Learned estimates of DFT results for possibly hypothetical materials:

## NiBa3O4 [Pm-3m]
ML-PBEsol+U results
static dielectric constant ε0: 47.9

## VW4O12 [P1]
ML-r2SCAN+U, with HSE06's ε∞ results
static dielectric constant ε0: 29.8

## TiBe2O4 [P4_322]
ML-r2SCANh results
static dielectric constant ε0: 17.3

## Cu2RbI3 [Cmcm]
ML-r2SCAN and r2SCAN+rVV10 results
static dielectric constant ε0: 7.4

## Li3SmP2S8 [P21]
ML-r2SCAN and r2SCAN+rVV10 results
static dielectric constant ε0: 8.6

## Sr3TeO6 [R-3]
ML-r2SCAN+rVV10 results
static dielectric constant ε0: 9.2

## Sr4Bi2O9 [P-3c1]
ML-DFT (r2SCAN) results
static dielectric constant ε0: 12.3

## SnPtZr [P1]
ML-DFT (r2SCAN) results
static dielectric constant ε0: 22.7

## GaBa2SbO6 [Fm-3m]
ML-r2SCANh results
static dielectric constant ε0: 18.0

## Pt5Sn3Ti2O20 [Ama2]
ML-r2SCANh results
static dielectric constant ε0: 15.6

## HgCr2SrO8 [I4_1/a]
ML-r2SCAN+U results
static dielectric constant ε0: 12.7

## KHCO2 [Cmcm]
ML-r2SCANh results
static dielectric constant ε0: 4.75